Surrogate-model predictions for real and hypothetical materials

Li$_6$PdAg$_2$ (R$\bar{3}$m); ML-r2SCAN; estimated band-gap energy 0.0 eV
GdV$_2$Nb (Fm$\bar{3}$m); ML-r2SCAN; estimated band-gap energy 0.0 eV
Zr18V2O41 (P-1); ML-r2SCAN+U; estimated band-gap energy 2.6 eV
Na$_2$Pt(SeO$_3$)$_2$ (P1); ML-r2SCAN; estimated band-gap energy 2.3 eV